A fitted model's guesses for possibly hypothetical materials (not first-principles results)

We ran ML-r2SCAN with hybrid band edges on the interface between a-Ga0.9Sc0.1O0.91N0.39 and 4H-SiC (remark: a learned potential made the glass; this method failed a lab check) and found that its conduction band discontinuity (Ga0.9Sc0.1O0.91N0.39 relative to 4H-SiC) is -1.07 eV.
We ran ML-DFT-r2SCAN on InSbSe (Pnma) and found that its compression modulus is 19.1 GPa.
When Rb2AcScTe4 (R3m) is calculated with ML-DFT-r2SCAN, the enthalpy of formation is -1.57 eV/atom.
We ran ML-DFT-r2SCAN on LuGa2Ti (Cmcm) and found that its electron-phonon resistivity at 300 K is 47 micro-ohm cm.
When Ag2BaSnSe4(001) (I222) contacted by ZrSi2(001) (Cmcm) is calculated with ML-r2SCAN+rVV10 with HSE06 band edges (remark: this method failed a lab check), the φ_Bn is 0.72 eV.
When RbYZnS3 (Cmcm) is calculated with ML-DFT-r2SCAN, the compression modulus is 29.3 GPa.
We ran ML-r2SCAN+U on Co2Pt3O8 (P4332) (for T = 300 K) and found that its κ_L (isotopically pure) is 17.1 W/m-K.
When a-Ge28Si14As47Te11 is calculated with ML-DFT-HSE06 (remark: a learned potential made the glass), the estimated bandgap energy with band tails omitted is 1.55 eV.
We ran ML-r2SCAN+rVV10 on Cu3ZnO4 (P-43m) and found that its isotopically pure average lattice thermal conductivity at 300 K (r2SCAN, BTE) is 20.9 W/m-K.
When Se substituting for P in SrIn2P2 (P63/mmc) is calculated with ML-DFT-HSE06 (remark: further charges may be stable), the (0/-1) acceptor level above the valence band is 1.03 eV.
When Ti3CrIn2N2 (P3m1) is calculated with ML-DFT-r2SCAN, the plasma frequency is 2.34 eV.
When the interface between a-Hf0.5Mg0.5O0.91N0.39 and GaAs is calculated with ML-r2SCAN with hybrid band edges (remark: a learned potential made the glass; this method failed a lab check), the conduction band discontinuity (Hf0.5Mg0.5O0.91N0.39 relative to GaAs) is 1.56 eV.